Machine-learning estimates, not calculations

When TiN(001)/B-terminated W₂B(001) is calculated with ML-r2SCAN+rVV10 (remark: this method has passed no lab check, and failed one on pairs that react), the separation work is 2.2 J/m^2. We ran ML-r2SCAN+rVV10 on P6̄m2 WN(101̄0) on a P4₂/mnm ZnF₂(100) substrate (remark: this method failed a lab check: work of separation) and found that its ideal work of separation (W_sep) is 0.6 J/m^2. We ran ML-r2SCAN+rVV10 on P6/mmm VB₂(101̄1) on a P6₃mc MoN(101̄1) substrate and found that its ideal work of separation (W_sep) is 3 J/m^2. We ran ML-r2SCAN+rVV10 on F4̄3m GaP(110) on a Fm3̄m BaS(100) substrate and found that its ideal work of separation (W_sep) is 0.4 J/m^2. We ran ML-r2SCAN+rVV10 on P6₃/mmc PtSn(101̄0) on a P6₃/mmc Zr(101̄1) substrate and found that its ideal work of separation (W_sep) is 3.3 J/m^2. We ran ML-r2SCAN+rVV10 on I4/mmm Y₂BiO₂(001) on a Fd3̄m ZrW₂(110) substrate and found that its ideal work of separation (W_sep) is 3.1 J/m^2. We ran ML-r2SCAN+rVV10 on Pnma Sb₂Se₃(100) on a P4mm BaTiO₃(110) substrate and found that its ideal work of separation (W_sep) is 0.5 J/m^2. We ran ML-r2SCAN+rVV10 on Cmcm SnSe(010) on Fm-3m RbBr(100) and found that its ideal work of separation (W_sep) is 0.3 J/m^2. We ran ML-r2SCAN+rVV10 on P6̄m2 WN(0001) on a P4₂/mnm TaO₂(100) substrate and found that its ideal work of separation (W_sep) is 3.4 J/m^2. When I4/mmm Y2BiO2(001) on Fm-3m Cu(111) is calculated with ML-r2SCAN+rVV10, the ideal work of separation (W_sep) is 2.8 J/m^2. When R-3m Sb2Te3(0001) on P-3m1 SrMg2Sb2(0001) is calculated with ML-r2SCAN+rVV10, the ideal work of separation (W_sep) is 0.4 J/m^2. We ran ML-r2SCAN+rVV10 on Cmmm Ta₅B₆(010) on a P6₃/mmc Zn(0001) substrate and found that its ideal work of separation (W_sep) is 2.7 J/m^2. We ran ML-r2SCAN+rVV10 on Pm-3m Ti3AlN(100) on P63/mmc BaAgP(10-10) (remark: this method failed a lab check: work of separation) and found that its ideal work of separation (W_sep) is 1.2 J/m^2. When AgMg(110) on CdF2(111) (fluorite structure) is calculated with ML-r2SCAN+rVV10 (remark: this method failed a lab check: a work of adhesion's change between two substrates), the separation work is 1.5 J/m^2. When C2/c Pd₅B₂(100) on a Fd3̄m LaPt₂(111) substrate is calculated with ML-r2SCAN+rVV10, the ideal work of separation (W_sep) is 3.5 J/m^2. We ran ML-r2SCAN+rVV10 on P6₃/mmc Os(0001) on a P3̄1c Ti₃O(0001) substrate and found that its ideal work of separation (W_sep) is 6.3 J/m^2.